Surrogate-model predictions

According to estimated HSE06, the 1NN complex of substitutional Se on the Si site with one Fe atom in an interstitial position in diamond cubic Si (Fd-3m) (remark: shallow levels aren't counted) has a ε(+2/+1) above the valence band maximum of 0.47 eV.